Estimates, from a fitted model

For each compound: ML-estimated thermal conductivity k [W/(cm K)]; ML-estimated isotropic shear modulus [GPa]
LiBiSe2 is 0.0081 21
GaSm₃S₆ is 0.0142 32
GdO is 0.160 80
BaZrN₀.₁₈S₂.₈₂ is 0.0113 37
Cu₂Al₂Sr₃F₁₆ is 0.0167 32
Ag₃BSe₃ is 0.00378 9
Ge0.46Pb0.54S is 0.0077 18
Ti₃Ni₀.₉₂Co₀.₀₈Te₆ is 0.0114 29